Neural-network predictions for possibly hypothetical materials (not calculations).

[ML-r2SCAN] LuSc22MoSe24S24 (P1), (001) surface: E_surf = 0.36 J/m^2
[ML-r2SCAN] Na₄ZnSnSb₂Te₂ (No. 49), temperature: 300: isotope-pure κph at T = 300 K, averaged over directions (BTE, r2SCAN) = 0.94 W/m·K
[ML-r²SCAN+rVV10 with HSE06 band edges] sodalite-type Ca₄Al₆O₁₃ (100) on top of cation-ordered rock-salt Li₃NbO₄ (100): valence band discontinuity ΔEv (positive if higher in Ca₄Al₆O₁₃) = 0.01 eV
[ML-r2SCAN] SrErCrO₆ (No. 149) (remark: without LO-TO splitting): top zone-centre optical mode = 731 cm^-1
[ML-r²SCAN+rVV10 with HSE06 band edges] monolayer Sb2Te3 on Ta(110) (remark: this method failed a lab check): n-SBH = -0.10 eV
[ML-r2SCAN] amorphous 70.1SnO₂·15.6In₂O₃·14.3Ga₂O₃ (remark: a learned potential made the glass): ε(0) = 14.5
[ML-HSE06 + spin-orbit coupling] interface of In₀.₁₈₇₅Al₀.₁₂₅Ga₀.₆₈₇₅As with ZnSeTe (62.5% Te), (110) orientation, at the in-plane lattice constant of CdTe (remark: this method failed a lab check): valence band discontinuity ΔEv (positive if higher in In₀.₁₈₇₅Al₀.₁₂₅Ga₀.₆₈₇₅As) = 0.41 eV
[ML-r²SCAN with HSE06 band edges] CuS2 on c-BN(001) (remark: this method failed a lab check): n-SBH = 3.42 eV
[ML-r²SCAN+rVV10] ordered Ba₀.₅Sr₀.₅Te (No. 123): estimated band-gap energy = 1.97 eV
[ML-HSE06 + spin-orbit coupling] interface of AlP with AlAsP (18.75% P), (001) orientation, at the in-plane lattice constant of GaAs (remark: this method failed a lab check): conduction band discontinuity ΔEc (positive if higher in AlAs₀.₈₁₂₅P₀.₁₈₇₅) = 0.35 eV
[ML-r²SCAN+rVV10 with HSE06 band edges] hexagonal Zn (0001)/orthorhombic La₄O₄Se₃ (010) contact (remark: this method failed a lab check): n-SBH = 0.64 eV
[ML-r²SCAN with HSE06 band edges] Ta₅Si₃ contact to InGaAs₂ (001) (remark: this method failed a lab check): n-SBH = -0.03 eV
[ML-DD-RSH-CAM] MgZrV₂O₈ (No. 119), vanadium antisite on the Zr site (remark: further charges may be stable): acceptor level (-1/0) above Ev = 2.35 eV
[ML-r2SCAN] amorphous 56.2Ta₂O₅·34.4ZrO₂·9.4BaO (remark: a learned potential made the glass): ε(0) = 19.4
[ML-r²SCAN with hybrid band edges] amorphous Ga2Ti2O7 on monolayer MoTe2 (remark: a learned potential made the glass; this method failed a lab check): conduction-band offset ΔEc (Ga₂Ti₂O₇ relative to MoTe₂) = 0.38 eV
[ML-r²SCAN+rVV10] a-Zn₂₄Te₁₅Se₆₁ (remark: a learned potential made the glass): density (d) = 4.83 g cm⁻³
[ML-r²SCAN with HSE06 band edges] BaF2 (Fm-3m), Sc on Ba's site (remark: further charges may be stable): acceptor level (-1/0) above Ev = 8.13 eV
[an ML model of an optimally tuned hybrid] Sr8GeC7O24 (R-3c): estimated band-gap energy = 7.73 eV
[ML-r²SCAN+rVV10 with HSE06 band edges] cubic Ca₃SnO (100) on top of cubic C (111): valence band discontinuity ΔEv (positive if higher in Ca₃SnO) = 2.06 eV
[ML-r²SCAN+rVV10 with HSE06 band edges] Fm-3m Au(111) on Cmc21 Cs2Te3(110) (remark: this method failed a lab check): n-SBH = 0.42 eV
[an ML model of the study of adsorption in HSE06 (starting from r²SCAN's structures)] MgFe₂Rh₃(001) surface (No. 123): HSE06-calculated hydrogen adsorption energy ΔE_H = -0.64 eV
[ML-r²SCAN+rVV10] HgZn2S3 (Cmc21), temperature: 300: isotope-pure κph at T = 300 K, averaged over directions (BTE, r2SCAN) = 2.48 W/m·K
[ML-r²SCAN+rVV10] amorphous W80Si20 oxide (remark: a learned potential made the glass): energy of formation = -2.33 eV/atom
[ML-r²SCAN+U] ClCrGeO₅ (No. 2): estimated band-gap energy = 0.61 eV
[ML-r²SCAN+rVV10] P212121 BaSiO3(001) on P21/m HfSe3(001) (remark: this method failed a lab check): ideal work of separation = 0.29 J/m^2
[ML-r2SCAN] amorphous Al51Si41Ti8 oxynitride with 26% N (remark: a learned potential made the glass): ΔEf = -2.49 eV/atom
[ML-r2SCAN] RaHfF₆(111) surface (No. 225): valence band maximum below the vacuum level = 9.00 eV
[ML-r2SCAN] SrBr₂·2H₂O (No. 15): bulk modulus = 26.5 GPa
[ML-r²SCAN+U] Lu₄Ba₄O₉ (No. 11): bulk modulus = 95 GPa
[ML-r2SCAN] Y₂Cu₃Zn₅(001) surface (No. 115): E_vac − EF = 3.65 eV
[ML-r²SCAN+rVV10] VZnHgPO6F2 (Cmcm): shear modulus G = 33.7 GPa
[ML-r2SCAN] Tc₂O₇(101) surface (No. 11): valence band maximum below the vacuum level = 9.01 eV